Bi14 O36 Se5 in C2, no. 5, Cl_O defect / ML-DFT-HSE06 (remark: further charges may be stable) / transition level above valence band (0/-1) 2.28 eV
RaSr2CuSi2O8 in P-3, Si vacancy / ML-DFT-HSE06 (remark: further charges may be stable) / transition level above valence band (0/-1) 1.80 eV
Au2 O8 Sr4 Zn1 in I4/mmm, no. 139, Br_O defect / ML-DFT-HSE06 (remark: further charges may be stable) / transition level above valence band (0/-1) 2.23 eV
HoPdBi in F-43m, P on Bi's site / ML-DFT-HSE06 (remark: further charges may be stable; 4f levels left out) / transition level above valence band (0/-1) 0.43 eV